Surrogate-model predictions

| crystal | symmetry | system | theory | result |
|---|---|---|---|---|
| BN | F-43m | complex of indium at a boron site and interstitial fluorine | ML-estimated HSE06 | charge-conserving binding energy for In_B(0) + F_i(0) → In_B–F_i(0) 0.83 eV |
| 4H-SiC | - | interstitial Fe atom adjacent to the Ge-on-C substitution | estimated HSE06 | binding energy (positive if they attract) (Ge_C(0) + Fe_i(+2) → Ge_C–Fe_i(+2)) 0.46 eV |